Values estimated by a neural network for possibly hypothetical materials:

We ran ML-r2SCAN meta-GGA on beryllium zinc arsenide (BeZn2As2) in #164 and found that its sub-bandgap reflectance is 0.34. When rubidium sodium lead oxide (RbNaPbO3) in #11 is calculated with ML-HSE06 hybrid DFT, the sub-bandgap reflectance is 0.09.